{"formula": "TiN(001) on BaF2(110) (fluorite structure)", "xc": "ML-r²SCAN+rVV10", "equilibrium interface separation deq [Å]": 2.22}